According to ML-r2SCAN, Mg3NiO4 in P-43m (remark: without LO-TO splitting) has an ω<sub>max</sub>(Γ) of 578 cm⁻¹.